At the ML-DFT (r2SCAN) level, GeO2–SnO2–ZnO–Al2O3 glass (52.8 mol% GeO2, 34.2 mol% SnO2, 9.3 mol% ZnO, 3.6 mol% Al2O3) (remark: a learned potential made the glass) shows a zero-frequency dielectric constant of 10.3.